{"formula": "PtGa2 on BeTe(110)", "xc": "ML-r²SCAN", "interfacial energy σ [J/m2]": 0.89}